Estimates, from a fitted model

# ML-estimated Debye temperature θ_D [K]; ML-estimated hardness [GPa]
LaSr0.53Ba0.47NiO4 = 370 7.2
Au9 Co2 Sr1 = 180 2.79
C1 Ge1 Re2 Y1 = 303 6.8
Eu1 Fe2 Si2 = 365 7.1
As2 Ca2 Mn3 O2 = 299 5.00
Ba0.92Ni4Sb6.38Sn5.62 = 269 5.2
O2 Pd3 = 286 4.22
As1 Gd1 Pt1 = 235 4.44
NbMoB = 581 16.7
Sb4H6Os = 215 1.91
Ho15 Ir2 S15 (#221) = 278 5.1
K2Pd12P7 = 247 4.96
Ni2 Si9 Sr1 = 492 9.8
Al2 Ge1 S5 = 352 3.16
Al1 Cu1 Sr2 = 189 1.62
Ti0.98Ga0.02 = 409 1.90